Task: estimate the ML-r2SCAN+rVV10 with HSE06 band edges result for monolayer SnS2 on ZrSiTe (remark: this method failed a lab check).
Answer: n-SBH 0.3 eV

Task: estimate the ML-r2SCAN+rVV10 result for In (101) on a calcium hexaboride-structured YB6 (111) substrate (remark: this method failed a lab check).
Answer: W_sep 1.0 J m-2

Q: What does ML-DFT (r2SCAN) give for amorphous W72Si28 (remark: a learned potential made the glass; the modulus is about 15% above a fully relaxed glass's)?
A: The Young's modulus is 234 GPa.

Q: What does ML-r2SCAN+rVV10 with HSE06 band edges give for rhombohedral Bi2Te2S (0001) on a tetragonal AuI (001) substrate?
A: The barrier height for holes going from Bi2Te2S to AuI is -0.1 eV.